A fitted model's guesses for materials that may not exist:

[an ML model of the study of adsorption in HSE06+D4 (starting from r²SCAN's structures)] TiMn2N3(01-12) (space group P-3m1, #164): HSE06-D4 Ead of S = -0.59 eV
[an ML model of the study of adsorption in HSE06 (starting from r²SCAN's structures)] TiBeB (space group P-6m2), (10-11) surface: E_ads of CO (HSE06) = -2.54 eV
[ML-r2SCAN] Mo6Os7Ru2S3 (space group Pmm2), (100) surface: r²SCAN ΔE_ads(N) = -0.72 eV
[an ML model of the study of adsorption in HSE06+D4 (starting from r²SCAN's structures)] NbTa2KSi6N12(10-10) (space group P-62m, #189): ΔE_ads(H2O) at the HSE06-D4 level = -1.59 eV
[an ML model of the study of adsorption in HSE06 (starting from r²SCAN's structures)] PtSr2S2(001) (space group C2/m, #12): H adsorption energy (HSE06) = 0.22 eV
[an ML model of the study of adsorption in HSE06 (starting from r²SCAN's structures)] Zn2Ag2Nd(112) (space group P4/nmm, #129): E_ads of HCOO (HSE06) = -2.72 eV
[ML-BEEF-vdW, on RPBE's structures] Ga7Ag2Sr3(01-15) (space group R-3m, #166): E_ads(H) from BEEF-vdW = -0.11 eV
[ML-RPBE] ScSi3N2(001) (space group P21, #4): E_ads(H) from RPBE = -0.45 eV
[an ML model of the study of adsorption in HSE06 (starting from r²SCAN's structures)] Sr2PtBiN (space group P4/mmm), (113) surface: E_ads of CO (HSE06) = -1.02 eV
[an ML model of the study of adsorption in HSE06 (starting from r²SCAN+rVV10's structures)] Ti13In3 (space group Amm2), (001) surface: E_ads of CO (HSE06) = -3.70 eV
[ML-RPBE] Mn5Co4Ru (space group Pmmm), (112) surface: E_ads(O) from RPBE = -0.86 eV
[an ML model of the study of adsorption in HSE06 (starting from r²SCAN's structures)] GaRh(110) (space group Pm-3m, #221): H adsorption energy (HSE06) = -0.31 eV
[ML-RPBE] W5V2Ta5(010) (space group C2/m, #12): E_ads(O) from RPBE = -2.39 eV
[ML-RPBE] Ti5BAs3(10-10) (space group P63/mcm, #193): E_ads(H) from RPBE = -0.79 eV
[ML-RPBE] NiNb3(111) (space group Pm-3n, #223): OH adsorption energy (RPBE) = -1.73 eV
[ML-BEEF-vdW, on RPBE's structures] GaRh2Y4(0001) (space group R-3m, #166): E_ads(H) from BEEF-vdW = -0.59 eV
[an ML model of the study of adsorption in HSE06 (starting from r²SCAN's structures)] Mn3Ga2Si4 (space group Cmcm), (130) surface: E_ads of CO (HSE06) = -1.75 eV
[ML-RPBE] La2GeO2S3(121) (space group Pnma, #62): E_ads(N) from RPBE = 1.79 eV
[ML-RPBE] MoTe (space group P-6m2), (10-10) surface: E_ads(N) from RPBE = 0.44 eV
[ML-BEEF-vdW, on RPBE's structures] La2YNi2 (space group Cmmm), (111) surface: E_ads(H) from BEEF-vdW = -0.69 eV
[an ML model of the study of adsorption in HSE06 (starting from r²SCAN's structures)] NiCu2Te2(001) (space group P21/m, #11): E_ads of CO (HSE06) = -0.45 eV
[ML-RPBE] InAg3Sr4(110) (space group Pmm2, #25): E_ads(O) from RPBE = -1.57 eV
[an ML model of the study of adsorption in HSE06 (starting from r²SCAN's structures)] Fe2YGeC(011) (space group Cmcm, #63): O adsorption energy (HSE06) = -1.38 eV
[ML-RPBE] SnNi2LaAs(112) (space group P4/nmm, #129): E_ads(O) from RPBE = -0.47 eV